Rough figures, taken from calculations and perturbed at random

{"formula": "hexagonal La2O3", "case": "interstitial O atom directly beside one O atom in an interstitial position", "xc": "approximate HSE06", "ε(0/-2) measured down from the conduction band edge [eV]": 3.51}
{"formula": "cubic diamond (C)", "case": "As on C's site next to a vacancy of C", "xc": "approximate HSE06", "+1/0 transition level relative to the CBM (downward) [eV]": 4.88}
{"formula": "β-Ga2O3", "sg": "C2/m", "case": "Ti occupying one Ga site adjacent to a single Be atom replacing Ga", "xc": "approximate HSE06", "energy of the 0/-1 transition below the conduction band bottom [eV]": 0.49}
{"formula": "CuAu-I ordered InGaAs2", "case": "nearest-neighbor pair of a missing arsenic atom and beryllium in place of one gallium atom, an ordered alloy", "xc": "approximate HSE06", "depth of the +2/0 level below the CBM [eV]": 0.26}